{"formula": "C9H10SO9Tb", "sg": "P-1", "xc": "ML-r2SCAN+rVV10", "remark": "4f levels left out", "predicted least direct gap slope with log volume [eV]": 1.18}
{"formula": "Sr₂Cu₃Zn₂ intermetallic", "sg": "C2/m", "xc": "ML-DFT (r2SCAN)", "daylight through a 10 nm film [%]": 43.7}
{"formula": "CuPtSCl", "sg": "P2₁/c", "xc": "ML-r2SCAN+rVV10", "highest longitudinal phonon frequency at gamma [cm-1]": 402}
{"formula": "RhAu5Zn6", "sg": "Immm", "xc": "ML-DFT (r2SCAN)", "absorption of a small sphere in water (700 to 1350 nm) [μm²/μm³]": 2.24}
{"formula": "erbium cadmium germanide Er₂CdGe₂", "sg": "P4/mbm", "xc": "ML-DFT (r2SCAN)", "wavelength (dip in reflectance) [nm]": 632}
{"formula": "scandium aluminum nitride ScAl₂N₃", "sg": "Cc", "case": "N on the Sc site (N_Sc), in the growth that favours it most", "xc": "ML-r2SCAN with HSE06 band edges", "remark": "further charges may be stable", "formation energy with Fermi level at valence band top (charge -1) [eV]": 9.96}
{"formula": "Hg₀.₆₈₇₅Cd₀.₀₆₂₅Mg₀.₂₅S₀.₆₈₇₅Te₀.₃₁₂₅/MgTe, coherently strained to (110)-oriented ZnTe", "xc": "ML-HSE06+SOC", "predicted second layer's gap [eV]": 2.42}
{"formula": "Os(0001) on RuB2(110) (ruthenium diboride structure)", "xc": "ML-r2SCAN+rVV10", "spacing [Å]": 1.77}
{"formula": "lanthanum gold nitride La₆Au₃N", "sg": "P2₁/c", "xc": "ML-DFT (r2SCAN)", "cohesive energy with spin-orbit coupling [eV/atom]": 4.76}
{"formula": "ZrTaSiC", "sg": "Cm", "xc": "ML-DFT (r2SCAN)", "interband ε2 (0.5 eV)": 38.8}
{"formula": "cadmium zirconium nitride CdZrN₂", "sg": "R-3m", "xc": "ML-DFT (r2SCAN)", "hole mass (along c) [m_e]": 0.95}
{"formula": "CsY(CO₃)₂", "sg": "C2/c", "xc": "ML-r2SCAN shifted to the HSE06 gap", "onset of direct absorption at 10 per μm [eV]": 7.49}
{"formula": "YTiIr2Ga", "sg": "I-4m2", "xc": "ML-DFT (r2SCAN)", "least unscreened plasma energy over polarisations [eV]": 3.36}
{"formula": "barium oxide BaO₂", "sg": "I4/mmm", "case": "S replacing O (S_O)", "xc": "ML-r2SCAN, against HSE06's band edges", "defect's deepest level, from the nearer band edge [eV]": 1.18}
{"formula": "ZnH₂O₂(SeO₄)₂", "sg": "C2/m", "xc": "ML-DFT (r2SCAN)", "elastic constant (C11) [GPa]": 57}
{"formula": "Ta₅InMg₄ intermetallic", "sg": "P4/mmm", "xc": "ML-DFT (r2SCAN)", "least unscreened plasma energy over polarisations [eV]": 2.09}